# A fitted model's guesses for possibly hypothetical materials (not calculations)

Ga2Ti4N3 [P-3m1], neutral N vacancy, N-rich by ML-r2SCAN meta-GGA => ΔEf 3.19 eV
α-CaF₂(111) grown on trigonal AgScSe₂(10-10) by ML-r2SCAN+rVV10 (remark: this method failed a lab check) => W_sep 0.63 J/m2